Estimated by a model fitted to DFT

BaPd (010) (Cmcm) on top of Pb2O3 (10-1) (P2_1/c) by surrogate r2SCAN+rVV10 (remark: this method failed a lab check: work of separation) -> W_sep 1.8 J m-2
InP (110) (F-43m) on top of LaYO3 (100) (Pnma) by surrogate r2SCAN+rVV10 -> W_sep 1.4 J m-2
ScSi (010) (Cmcm) on top of ZrGeTe4 (010) (Cmc2_1) by surrogate r2SCAN+rVV10 (remark: this method failed a lab check: work of separation) -> W_sep 1 J m-2
Nb3Si (100) (P4_2/n) on top of AlGaN2 (100) (Pmc2_1) [wurtzite (11-20)] by surrogate r2SCAN+rVV10 (remark: this method failed a lab check: work of separation) -> W_sep 3 J m-2